ML-DFT (r2SCAN) predicts that Sr$_{6}$InN$_{5}$ [P6$_{3}$/mcm] has an electron effective mass in the ab plane of 0.32 m_0. ML-r2SCAN+U+rVV10 predicts that VBr$_{3}$ [P3$_{1}$] has an electron effective mass in the ab plane of 11.0 m_0. ML-r2SCAN+rVV10 predicts that RbK2TlCl6 [R3, No. 146] has an electron effective mass in the ab plane of 1.71 m_0. ML-r2SCAN+rVV10 predicts that Ag$_{2}$PtI$_{2}$Br$_{4}$ [I4/mmm] has an electron effective mass in the ab plane of 0.62 m_0. ML-r2SCAN+rVV10 gives RbReO$_{2}$F$_{4}$ [P-42$_{1}$m] an electron effective mass in the ab plane of 28.5 m_0. ML-r2SCAN+rVV10 gives Se3H2O4 [P41212] an electron effective mass in the ab plane of 3.2 m_0. ML-DFT (r2SCAN) predicts that InB2O4(OH) [P31] has an electron effective mass in the ab plane of 0.49 m_0. ML-DFT (r2SCAN) predicts that ThSiO$_{4}$ [I4$_{1}$/a] has an electron effective mass in the ab plane of 11.6 m_0. ML-DFT (r2SCAN) predicts that RbSiBO$_{4}$ [P31c] has an electron effective mass in the ab plane of 0.51 m_0. ML-r2SCAN+rVV10 gives Ba$_{3}$N$_{2}$P [P-62m] an electron effective mass in the ab plane of 1.33 m_0. ML-r2SCAN+U gives LiMnGaF$_{6}$ [P-31c] an electron effective mass in the ab plane of 0.56 m_0. ML-DFT (r2SCAN) predicts that Tl3Rb2KSe4S2 [R-3m] has an electron effective mass in the ab plane of 0.188 m_0. ML-r2SCAN+rVV10 gives TlY$_{2}$InS$_{4}$ [P-6m2] an electron effective mass in the ab plane of 0.79 m_0. ML-DFT (r2SCAN) gives CsInO$_{2}$ [P6$_{3}$/mmc] an electron effective mass in the ab plane of 0.29 m_0. ML-DFT (r2SCAN) predicts that Li$_{2}$SrGeS$_{4}$ [I-42m] has an electron effective mass in the ab plane of 0.52 m_0. ML-r2SCAN+rVV10 predicts that Na$_{2}$ReBr$_{4}$F$_{2}$ [I4/mmm] has an electron effective mass in the ab plane of 8.2 m_0. ML-DFT (r2SCAN) gives LiYPH [P4/nmm] an electron effective mass in the ab plane of 0.275 m_0. ML-DFT (r2SCAN) gives RbLu(SO$_{4}$)$_{2}$ [P-3] an electron effective mass in the ab plane of 0.57 m_0. ML-r2SCAN+U gives LaGdCr2O8 [I-4m2] an electron effective mass in the ab plane of 4.8 m_0. ML-r2SCAN+rVV10 predicts that Ba$_{9}$Sc$_{8}$Cr$_{3}$Se$_{24}$S$_{2}$ [P-3m1] has an electron effective mass in the ab plane of 2.08 m_0. ML-DFT (r2SCAN) predicts that Ba$_{7}$In$_{5}$Ga$_{3}$F$_{32}$ [P312] has an electron effective mass in the ab plane of 1.81 m_0. ML-DFT (r2SCAN) predicts that La$_{3}$LiSiSe$_{7}$ [P6$_{3}$] has an electron effective mass in the ab plane of 1.20 m_0. ML-DFT (r2SCAN) predicts that GeBPN$_{4}$ [R3] has an electron effective mass in the ab plane of 1.24 m_0. ML-DFT (r2SCAN) predicts that FrBiF$_{6}$ [R-3] has an electron effective mass in the ab plane of 1.30 m_0. ML-r2SCAN+U predicts that LiHgLuF$_{6}$ [P4$_{2}$nm] has an electron effective mass in the ab plane of 0.73 m_0. ML-DFT (r2SCAN) gives RaLiMn3SnO9 [R-3m] an electron effective mass in the ab plane of 1.97 m_0. ML-DFT (r2SCAN) gives Ba4CaMo5O15 [P4/mmm] an electron effective mass in the ab plane of 1.06 m_0. ML-DFT (r2SCAN) gives K2BaNp2O7 [I4/mmm] an electron effective mass in the ab plane of 3.1 m_0. ML-r2SCAN+U predicts that MnAlNbO$_{6}$ [P4$_{2}$nm] has an electron effective mass in the ab plane of 1.47 m_0. ML-DFT (r2SCAN) predicts that CsGdPtF$_{6}$ [P-31c] has an electron effective mass in the ab plane of 22.0 m_0. ML-DFT (r2SCAN) predicts that scheelite-type LaAsO$_{4}$ has an electron effective mass in the ab plane of 0.88 m_0. ML-r2SCAN+rVV10 predicts that CsK2Cl3 [P-4m2] has an electron effective mass in the ab plane of 0.44 m_0.